These calculated values have been blurred a little, so none is exact

| crystal | system | functional | result |
|---|---|---|---|
| monoclinic ZrO2 | first-neighbour pair formed by a vacancy on the O sublattice and a single Ta atom replacing Zr | approximate HSE06 | binding energy of the +3 complex -0.51 eV |
| silicon | Bi_Si-C_Si complex | approximate HSE06 | binding energy associated with Bi_Si(0) + C_Si(0) → Bi_Si–C_Si(0) 0.04 eV |
| α-Al2O3 | Hf_Al-N_O complex | approximate HSE06 | pair binding energy at total charge +2 0.12 eV |
| monoclinic HfO2 | Mg on the Hf sublattice immediately neighbouring the H interstitial | approximate HSE06 | binding energy (positive if they attract) (Mg_Hf(-2) + H_i(+1) → Mg_Hf–H_i(-1)) 0.95 eV |